Surrogate-model predictions

According to ML-estimated HSE06, a K_i interstitial beside a Si vacancy in 4H-SiC (remark: shallow levels aren't counted) has a thermodynamic -2/-3 level above the valence band of 2.58 eV.
According to ML-estimated HSE06, a single Ba atom replacing Ga paired with S on the N sublattice at nearest-neighbour distance in wurtzite GaN has an equilibrium binding energy at the valence band's top of -0.06 eV.
According to surrogate HSE06, a complex of substitutional N on the O site and one Y atom in place of a host Si atom at nearest-neighbour separation in Si2N2O (Cmc21) (remark: shallow levels aren't counted) has a ε(+2/+1) above the valence band maximum of 0.81 eV.
According to surrogate HSE06, one Zn atom in place of a host La atom and the Ga_Al substitutional defect side by side in rhombohedral LaAlO3 has a defect-pair binding energy for Ga_Al(0) + Zn_La(-1) → Ga_Al–Zn_La(-1) of 0.12 eV.
At the ML-predicted HSE06 level, a Ca_Si substitution beside Al substituting for Si in α-quartz SiO2 (P3221) (remark: shallow levels aren't counted) shows a E(-2/-3) − E_VBM of 4.78 eV.
At the ML-estimated HSE06 level, a nearest-neighbor pair of lutetium at a titanium site and boron in place of one titanium atom in rutile TiO2 shows a binding energy (positive if they attract) (B_Ti(+1) + Lu_Ti(-1) → B_Ti–Lu_Ti(0)) of 0.96 eV.
At the estimated r2SCAN level, Re_i carrying total charge 0 in BN (hexagonal) shows a rate-limiting migration barrier of 0.42 eV.
According to ML-HSE06, Mn atom at an interstitial site in charge state +4 in HfO2 (P21/c) (monoclinic) has a hopping barrier for long-range diffusion of 2.67 eV.
According to surrogate HSE06, C on O's site next to Ga on O's site in β-Ga2O3 (C2/m) (remark: shallow levels aren't counted) has a charge transition level (+5/+3) below the conduction band minimum of 2.87 eV.
At the surrogate HSE06 level, Cl on O's site next to interstitial Fe in cubic In2O3 shows an energy released by the reaction Cl_O(+1) + Fe_i(+2) → Cl_O–Fe_i(+3) of -0.78 eV.
At the estimated HSE06 hybrid DFT level, an interstitial vanadium atom next to a phosphorus antisite on the gallium site in GaP (remark: shallow levels aren't counted) shows a (2+/3+) CTL below the CBM of 2.05 eV.
According to estimated HSE06, one Ba atom in place of a host Zr atom directly beside the Li interstitial in baddeleyite (ZrO2) has a binding energy (positive if they attract) (Ba_Zr(-2) + Li_i(+1) → Ba_Zr–Li_i(-1)) of 0.64 eV.